Estimated by a model fitted to DFT

formula  symmetry  system  theory  result
Si3N4  -  P_N–V_N complex, q = -1, β-phase  estimated HSE06  energy barrier for diffusion (excluding formation) 5.12 eV
TiN  Fm-3m  La migration by the vacancy mechanism, rock-salt, on Ti's site, paired with a vacancy of Ti  ML-r2SCAN  migration barrier 4.33 eV
CaF2  -  substitutional N on the F sublattice diffusing with a F vacancy carrying total charge -1, fluorite-type  surrogate HSE06  migration barrier 1.42 eV
SrTiO3  -  interstitial Al [+3], tetragonal  surrogate r2SCAN  rate-limiting migration barrier 0.82 eV
SiC  F-43m  interstitial Hf atoms in the +2 charge state, 3C  ML-estimated r2SCAN  hopping barrier for long-range diffusion 1.93 eV
wurtzite GaN  -  +4 state of Ta atom at an interstitial site  ML-estimated r2SCAN  migration barrier 1.61 eV
Sc2O3  Ia-3  interstitial W atoms in the +2 charge state, bixbyite  surrogate r2SCAN  hopping barrier for long-range diffusion 2.31 eV
BeO  -  interstitial Pd with charge 0, wurtzite  ML-r2SCAN  hopping barrier for long-range diffusion 0.76 eV
BAs  F-43m  Sb migration by the interstitial mechanism, zinc-blende, charge 0  ML-estimated r2SCAN  long-range migration barrier 1.36 eV
Cu2O  -  +1 state of interstitial Pt, cuprite  ML-r2SCAN  rate-limiting migration barrier 0.74 eV
WS2  -  Ga interstitial with charge +1, bulk 2H  surrogate r2SCAN  diffusion barrier 1.34 eV
ZnTe  F-43m  diffusing In interstitials carrying total charge +1, zinc-blende  estimated HSE06  hopping barrier for long-range diffusion 1.14 eV
TiO2  I41/amd  interstitial Ga [+1], anatase  ML-predicted HSE06  long-range migration barrier 0.98 eV
LiTaO3  R3c  B migration by the interstitial mechanism, rhombohedral, charge -1  ML-predicted r2SCAN  hopping barrier for long-range diffusion 1.36 eV
garnet Y3Al5O12  -  Cr on interstitial sites with charge +2  ML-estimated r2SCAN  migration barrier 0.88 eV
AlAs  F-43m  interstitial Ge atoms in charge state 0, zinc-blende  ML-estimated HSE06  migration energy 0.81 eV